ML estimates for possibly hypothetical materials.

Compound, Functional, Remark, Formation energy [eV/atom]
"non-crystalline germanium-phosphorus-selenium-sulfur (27 at.% Ge, 35 at.% P, 26 at.% Se and 12 at.% S)", ML-r2SCAN+rVV10, a learned potential made the glass, -0.06